SrPt6Sb2 (Pa-3)
functional: ML-DFT (PBEsol)
predicted bandgap: 0.00 eV

KIrO4 (P42/m)
functional: ML-DFT (r2SCAN)
predicted bandgap: 0.89 eV

ordered BeSe0.75S0.25 (Pmn21)
functional: ML-r²SCAN+rVV10
predicted bandgap: 3.63 eV

K2Sr8Te3Rh3O27 (Pma2)
functional: ML-DFT (r2SCAN)
predicted bandgap: 0.06 eV

TiNb5 (P-3m1)
functional: ML-DFT (r2SCAN)
predicted bandgap: 0.00 eV

TaMnFeSn (R3)
functional: ML-DFT (r2SCAN)
predicted bandgap: 0.00 eV

Ba3Ca2Th5S15 (C2/m)
functional: ML-DFT (r2SCAN)
predicted bandgap: 2.46 eV

Cu3Ge2Sb5 (P3)
functional: ML-r²SCAN+rVV10
predicted bandgap: 0.00 eV

Zr2(PO4)2(WO4) (Cc)
functional: ML-DFT (r2SCAN)
predicted bandgap: 3.92 eV

Co2AuSn4 (R-3m)
functional: ML-DFT (r2SCAN)
predicted bandgap: 0.00 eV

CaTi4C2O3 (R-3m)
functional: ML-DFT (r2SCAN)
predicted bandgap: 0.00 eV

Ca4Ti3Zn3Pd4 (Immm)
functional: ML-DFT (r2SCAN)
predicted bandgap: 0.00 eV